* MgSr4Zn3 in P4/mmm, #123: ML-r2SCAN meta-GGA avg. Im ε_inter for λ from 800 to 2500 nm 23.0
* CuPt7Si2 in I4/mmm, #139: ML-r2SCAN meta-GGA avg. Im ε_inter for λ from 800 to 2500 nm 49.4
* BaCoP2Pd in I-4m2, #119: ML-r2SCAN meta-GGA avg. Im ε_inter for λ from 800 to 2500 nm 20.6
* CrPdRuS4 in Amm2, #38: ML-r2SCAN meta-GGA avg. Im ε_inter for λ from 800 to 2500 nm 14.9